All results below come from a machine-learned surrogate that estimates what the named method would give; none is a calculation or measurement. Some random noise has been added.

With the surrogate HSE06 functional, the pair binding energy for W occupying one Si site and a single Re atom replacing Si on neighbouring sites in SiGe (remark: all defects neutral) works out to about 1.1 eV.
Evaluating the dopant segregation energy (best interface site relative to the semiconductor interior, negative if the interface is preferred) for Mn at an interstitial site at the plane of contact between Zr5Ge3 and Si(110) (remark: an idealized interface) with surrogate r2SCAN gives -2.2 eV.
For a single Li adatom as a nearest neighbour of a single vanadium adatom in monolayer WS2, the neutral-pair binding energy (positive when the pair is more stable than its separate neutral parts) at the surrogate HSE06 level of theory is about 1.0 eV.
The defect-pair binding energy (all species neutral, positive for attraction) obtained with surrogate HSE06 for the O_S substitutional defect and an interstitial Hf atom side by side in WS2 (P63/mmc) is about 1.1 eV.
Result for a film of Re(0001) on MnP-type PdSi(011) with S at an areal density of 14.0 nm^-2 at the interface (remark: this method has passed no lab check, and failed one on pairs that react), surrogate r2SCAN+rVV10 level, work of separation: about 1.0 J/m².
System: the V(110)-on-rock salt-type NaF(001) interface carrying 9.6 atoms/nm² of S (remark: this method failed a lab check: a work of adhesion's change between two substrates); functional: surrogate r2SCAN+rVV10; film-substrate work of separation (including relaxation, with the impurity remaining on the surface where it is more stable): about 0.7 J/m².
Based on surrogate r2SCAN, the segregation energy (final minus initial energy as the dopant leaves the semiconductor interior for the best interface site) for an interface between Lu and Si(001) containing an extra Au atom between lattice sites (remark: an idealized interface) is estimated at -3.5 eV.
The surrogate r2SCAN energy of segregation (dopant at the optimal interface site minus dopant in the semiconductor) for an interstitial Sc atom in the interfacial region of Zn/Si(110) (remark: an idealized interface) is -2.41 eV.
For Ni at an interstitial site bound to a monovacancy with three As substituted in its first shell in germanium (remark: all defects neutral), the binding energy of the added interstitial expected from surrogate HSE06 is 2.91 eV.
With surrogate HSE06, the capture energy (drop in energy on adding one neutral interstitial to the neutral cluster) for an interstitial Fe atom held at a single C4V defect in Si (Fd-3m) is 1.48 eV.
For an extra Na atom between lattice sites captured by the V_Ge defect in SiGe (F-43m), the surrogate HSE06 pairing energy (isolated neutral defects minus neutral pair, positive if bound) is 1.6 eV.
